README: all listed values are machine-learned estimates of what the stated method would give and should not be cited as calculations or measurements. Some random noise has been added.

System: an extra Co atom between lattice sites and Ba occupying one Al site in adjacent positions in the AlAs (F-43m) lattice (remark: all defects neutral); functional: ML-predicted HSE06; pairwise binding energy: 2.0 eV.
The neutral-interstitial binding energy obtained with ML-predicted HSE06 for the defect in silicon made by adding the Fe interstitial to a cluster of four Ga substituted next to a vacancy is about 1.94 eV.
Method: ML-predicted HSE06; property: binding energy (neutral pair relative to its separate neutral parts, positive if bound); structure: P on the Zr sublattice immediately neighbouring a single Zr interstitial in monoclinic ZrO2; value: 3.81 eV.
Our ML-predicted HSE06 estimate of the neutral binding energy (referenced to the two isolated neutral defects, positive if pairing is favoured) for H occupying one O site and an extra N atom between lattice sites in adjacent positions in the Y2O3 lattice is about 4.0 eV.
The ML-predicted HSE06 prediction for the binding energy (drop in energy from two distant neutral defects to one neutral pair) of a vacancy left by a missing Si atom and Ba on the Ge sublattice in adjacent positions in the SiGe, ordered as zinc blende (the real alloy is random) lattice is about 3.0 eV.
[ML-predicted r2SCAN+rVV10] The relaxed work of adhesion for an interface holding B at 8.1 atoms per nm² between Rh(001) and delafossite-type PtCoO2(01-12) (remark: this method has passed no lab check, and failed one on pairs that react) is 2.71 J/m2.
When Sc at an interstitial site at the Zn/Si(110) interface (remark: an idealized interface) is treated with ML-predicted r2SCAN, the segregation energy (best interface site versus semiconductor bulk, negative values favour pile-up) is -2.3 eV.
When V2C (relaxed from COD 1533881) on Si(001) with the Sn_Si substitutional defect at the interface (remark: an idealized interface) is treated with ML-predicted r2SCAN, the dopant segregation energy (positive if the dopant prefers the semiconductor interior to every interface site) is -0.48 eV.
The short answer is that the ML-predicted HSE06 binding energy (neutral pair relative to its separate neutral parts, positive if bound) for Se substituting for N immediately neighbouring Pt on the Al sublattice in AlN is 1.77 eV.
With ML-predicted r2SCAN, the relaxed interfacial work of separation for Fe(110) on La-ended La2SiO5(010) (X1 oxyorthosilicate structure) with 4.8e14 atoms/cm² of N between them (remark: not checked against measurements) is 1.1 J/m².
This section concerns substitutional Ni on the B site directly beside Sc at an interstitial site in cubic BN (remark: all defects neutral), whose pairwise binding energy in ML-predicted HSE06 is about 4.4 eV.
In ML-predicted HSE06, the binding energy (neutral pair relative to its separate neutral parts, positive if bound) associated with the nearest-neighbour configuration of a single Br atom replacing N and the Sb_N substitutional defect in bulk hexagonal BN is 1.0 eV.
With the ML-predicted HSE06 functional, the trapping energy (energy released when the neutral cluster binds one more neutral interstitial) for the defect in silicon made by adding one Zr atom in an interstitial position to a monovacancy with one Ge substituted in its first shell works out to 3.6 eV.
Turning to P occupying one Ge site immediately neighbouring W substituting for Ge in SiGe, ordered as zinc blende (the real alloy is random), the ML-predicted HSE06 binding energy (neutral pair relative to its separate neutral parts, positive if bound) amounts to about 1.4 eV.
In the ML-predicted HSE06 description of a vacancy whose nearest neighbours include one In and three C in germanium, the total association energy (energy released when the vacancy and all dopants come together, all species neutral) is 1.0 eV.
In the case of Mg on the Ge sublattice at the junction of TaSi2 (CrSi2 type) and Ge(110) (remark: an idealized interface), the segregation energy per dopant atom from ML-predicted r2SCAN is about -1.3 eV.
[ML-predicted r2SCAN] The work of separation after relaxation for Ru(0001) deposited over O at 0.10 monolayer coverage on Si-ended La2SiO5(010) (X1 oxyorthosilicate structure) (remark: not checked against measurements) is 0.88 J/m2.
